These notes report only estimates from a machine-learned model of what the named methods would give, not calculations or measurements. Some random noise has been added.

According to estimated HSE06, the defect binding energy (pair and separate parts all uncharged, positive means bound) for Y at a site normally held by In directly beside the Re_In substitutional defect in zinc-blende InP equals about 0.2 eV.
The table lists the estimated HSE06 complex binding energy (sum of the two neutral formation energies minus that of the neutral pair) for the As vacancy in InGaAs2 after capturing a single Mn interstitial as about 1.8 eV.
With exchange and correlation described by estimated r2SCAN, the dopant segregation energy for one Sc atom in an interstitial position placed at the amorphous Tm0.9Zn0.1O1.45-on-Ge(001) interface (remark: an idealized interface; a learned potential made the glass) is about -8.02 eV.
The pair binding energy obtained with estimated HSE06 for β-Ga2O3 containing Al at a site normally held by Ga and an extra Al atom between lattice sites as nearest neighbours (remark: all defects neutral) is about 1.0 eV.
The estimated HSE06 functional places the sequential binding energy (energy with which the preformed neutral cluster holds one further neutral interstitial) for interstitial H bound to a single Ga3V defect in germanium at 2.03 eV.
With estimated HSE06, the pair dissociation energy (energy needed to split the neutral pair into isolated neutral defects) for the first-neighbour pair formed by a single Ta atom replacing Mo and one Ni atom adsorbed on the sheet in monolayer MoS2 is 2.0 eV.
In the case of rutile-type MgF2(101) coated with Pt3Sn(111), with 8.9e14 atoms/cm² of Cl at the boundary (remark: not checked against measurements), the work of separation (relaxed, with the impurity staying on whichever surface gives the lower energy) from estimated r2SCAN is 0.0 J/m2.
Result for the C-on-Si substitution sitting between the amorphous Ba0.8La0.2O1.1 film and the Si(001) surface (remark: an idealized interface; a learned potential made the glass), estimated r2SCAN level, dopant segregation energy (positive if the dopant prefers the semiconductor interior to every interface site): about -1.3 eV.
Estimated HSE06 | the nearest-neighbour configuration of substitutional Al on the Si site and a single W interstitial in SiGe | binding energy (energy released when two neutral defects form a neutral pair) | 1.3 eV
In the case of an interface holding 1.3e15 atoms/cm² of B between In(101) and Mn5Si3-type Ti5Si3(10-10) (remark: not checked against measurements), the impurity-modified work of separation from estimated r2SCAN is 1.0 J/m².
Estimated work of adhesion (energy per area to part the interface into relaxed surfaces, leaving the impurity where the energy is lower) for a film of Ti(0001) on rock salt-type HfC(001) with Cl at 0.60 monolayer coverage at the interface (remark: this method has passed no lab check, and failed one on pairs that react) (estimated r2SCAN+rVV10): 0.5 J/m2.
For an extra F atom between lattice sites paired with Mn on the Mo sublattice at nearest-neighbour distance in MoS2 (P63/mmc), the estimated HSE06 binding energy (cost of moving the two defects far apart, all species neutral) is 0.6 eV.
Using estimated r2SCAN+rVV10, we find that the relaxed separation energy per unit area for the Sr(001)/Ti-ended aluminium diboride-type TiB2(0001) interface with N at a coverage of 2.17 ML (remark: this method has passed no lab check, and failed one on pairs that react) is 2.5 J/m².
For the minimum segregation energy (interface minus semiconductor interior, at the most favourable site) of As on a host lattice site at the buried interface of Lu (hcp)-covered Si(111) (remark: an idealized interface), estimated r2SCAN yields -1.3 eV.
For substitutional Na on the Si site and Zr occupying one Si site side by side in SiGe, ordered as zinc blende (the real alloy is random), the neutral-pair binding energy expected from estimated HSE06 is about 1.9 eV.
The relaxed separation work obtained with estimated r2SCAN+rVV10 for Nb(110) on baddeleyite-type HfO2(-111) with 3.4e14 O atoms per square centimetre trapped beneath the film (remark: this method failed a lab check: a work of adhesion's change between two substrates) is 1.9 J/m².
For the interface segregation energy (referenced to the dopant inside the semiconductor, negative if the best interface site attracts it) for one Hf atom in an interstitial position at the junction of Nb (bcc) and SiGe(110) (remark: an idealized interface), the estimated r2SCAN value is about -3.9 eV.
